Estimates, from a fitted model

# ML-estimated Young's modulus [GPa]; ML-estimated melting point [K]; ML-estimated formation enthalpy per atom [eV/at.]
ZnNb2C is 248 2000 -0.46
orthorhombic Fe2CuB2 (Cmmm, orthorhombic) is 260 1500 -0.18
Mo0.67Ge0.33C is 446 2200 -0.07
Zr2V3C4O is 349 2600 -1.1
Ca2BiTaO6 is 159 2000 -2.8
HfMgIn2Ru2 is 157 1500 -0.38
TiRu0.05Ge1.95 is 208 1400 -0.48
Ba0.42Ni4Sb5.4Sn6.6 is 113 1000 -0.27
Zn0.978Pd0.022O is 116 2100 -1.8
ordered Sn0.5Ge0.5O2 is 291 1700 -2.0
tetragonal CrGe2 (I4/mmm, tetragonal) is 215 1200 -0.03
HRhO2 is 203 1400 -1.0
Bi0.2In1.8Te3 is 33.0 920 -0.38
Cr1.12V1.88Ga is 183 1600 -0.23
B6Pt is 324 1800 -0.12
Fm-3m Ti0.69Nb0.31C is 495 3200 -0.9
Mn0.97Ni0.03 is 184 1500 -0.07
Ta0.97Mn2.03 is 259 1900 -0.15
Cd3Sn is 25.3 490 -0.01
cubic Ni0.37Zn11Co1.63 (I-43m, cubic) is 134 970 -0.14
Nd2Se4O11 is 59 1000 -1.9
TaNbFe2O8 is 213 1800 -2.5
K2Ho6Cl2O17 is 109 1500 -2.6
K1.8Rb0.2Pr4Cl9O2 is 46.2 1200 -2.9
hexagonal Ti3Si0.27Ge0.73C2 (P6_3/mmc, hexagonal) is 318 2500 -0.9
Ba6Te5Se is 47.8 1900 -2.1
Cr5Au1.88Mn0.12 is 183 1600 0.05
monoclinic Ce2Al6Re3 (C2/c, monoclinic) is 155 1700 -0.45
Al0.76In0.04Co6.32W0.88 is 260 1500 -0.09
Ge0.99Ga0.01Te is 54 890 -0.22
ordered Hf0.875Ti0.125O2 is 251 2400 -3.7
Zr0.46Fe0.54 is 143 1600 -0.21